# Machine-learning estimates for materials that may not exist

Q: What does ML-r²SCAN with HSE06 band edges give for a Cl(F) center in hexagonal tungsten bronze-type AlF3 (remark: further charges may be stable)?
A: The donor level (+1/0) above Ev is 2.30 eV.

Q: What does ML-r²SCAN with HSE06 band edges give for Sb on Sn's site in Cu6Zn3Sn3Se4S8 (space group Cm) (remark: further charges may be stable)?
A: The donor level (+1/0) above Ev is 0.51 eV.

Task: estimate the ML-HSE06 result for a Dy(Zn) center in ZnAlPSe (space group #160) (remark: further charges may be stable; 4f levels left out).
Answer: donor level (+1/0) above Ev 2.69 eV

Q: What does ML-HSE06 give for a Sn(La) center in La4Nb2O11 (space group #2) (remark: further charges may be stable)?
A: The donor level (+1/0) above Ev is 3.07 eV.

Q: What does ML-HSE06 give for Bi on Si's site in CaMgSi2O6 (space group C2/c) (remark: further charges may be stable)?
A: The donor level (+1/0) above Ev is 2.75 eV.

Q: What does ML-HSE06 give for a Tc(V) center in NaVO2F2 (space group #4) (remark: further charges may be stable)?
A: The donor level (+1/0) above Ev is 2.33 eV.

Task: estimate the ML-r²SCAN with HSE06 band edges result for a Se(Al) center in Ag2Al2Se3O (space group #5) (remark: further charges may be stable).
Answer: donor level (+1/0) above Ev 0.73 eV

Task: estimate the ML-HSE06 result for an In(Al) center in Gd8Al7SbO24 (space group #2) (remark: further charges may be stable).
Answer: donor level (+1/0) above Ev 0.35 eV

Task: estimate the ML-r²SCAN+rVV10 with HSE06 band edges result for a Se(Cu) center in Cu2Ge2Se3 (space group #199) (remark: further charges may be stable).
Answer: donor level (+1/0) above Ev 0.38 eV

Q: What does ML-HSE06 give for a K(i) center in K4Na2AlSb3 (space group #147) (remark: further charges may be stable)?
A: The donor level (+1/0) above Ev is 1.44 eV.

Q: What does ML-r²SCAN+rVV10 with HSE06 band edges give for a Ni(Mo) center in MoSe2 (space group #160) (remark: further charges may be stable)?
A: The donor level (+1/0) above Ev is 0.13 eV.

Task: estimate the ML-r²SCAN+rVV10 with HSE06 band edges result for interstitial O in RbKPdTeO5 (space group C2/m) (remark: further charges may be stable).
Answer: donor level (+1/0) above Ev 0.75 eV

Task: estimate the ML-DD-RSH-CAM result for a Li(i) center in ZrBeN2 (space group #33) (remark: further charges may be stable).
Answer: donor level (+1/0) above Ev 3.53 eV

Q: What does ML-HSE06 give for an Al(Mg) center in ordered Mg0.75Hg0.25O (space group #65) (remark: further charges may be stable)?
A: The donor level (+1/0) above Ev is 2.13 eV.

Q: What does ML-r²SCAN with HSE06 band edges give for a F(O) center in Bi2GeO5 (space group #36) (remark: further charges may be stable)?
A: The donor level (+1/0) above Ev is 3.44 eV.

Q: What does ML-r²SCAN+rVV10 with HSE06 band edges give for a H(i) center in Nb2S9 (space group #2) (remark: further charges may be stable)?
A: The donor level (+1/0) above Ev is 0.30 eV.